Surrogate-model predictions

ML-estimated r2SCAN+rVV10 gives BaSnO3(110) [Pm-3m]/GaAs(100) [F-43m] a work per unit area to separate the interface into two free surfaces of 1.02 J m⁻². ML-estimated r2SCAN+rVV10 predicts that P-3m1 SrZn2P2(0001) on P-3m1 SrMg2Sb2(0001) has a work per unit area to separate the interface into two free surfaces of 0.9 J m⁻². ML-estimated r2SCAN+rVV10 predicts that the N-terminated TaN(11−21) (ε-TaN type)–CuAu(101) interface (remark: this method has passed no lab check, and failed one on pairs that react) has a reversible work per unit area to separate the interface into two free surfaces of 2.17 J m⁻². ML-estimated r2SCAN+rVV10 predicts that LaPb3(110) [Pm-3m]/Ba3SnO(110) [Pm-3m] has a work per unit area to separate the interface into two free surfaces of 1.02 J m⁻². ML-estimated r2SCAN+rVV10 gives LaRh2(111) [Fd-3m]/ZrB2(10-11) [P6/mmm] a work per unit area to separate the interface into two free surfaces of 3.09 J m⁻². ML-estimated r2SCAN+rVV10 gives the C(111) (diamond type)–Rh(001) interface (remark: this method failed its lab check) a reversible work per unit area to separate the interface into two free surfaces of 2.89 J m⁻². ML-estimated r2SCAN+rVV10 predicts that Mg(0001) [P63/mmc]/LaOF(100) [P4/nmm] (remark: this method failed a lab check: work of separation) has a work per unit area to separate the interface into two free surfaces of 0.73 J m⁻². ML-estimated r2SCAN+rVV10 gives Pd2Si(10-10) [P-62m]/CuBS2(110) [I-42d] (remark: this method failed a lab check: work of separation) a work per unit area to separate the interface into two free surfaces of 1.06 J m⁻².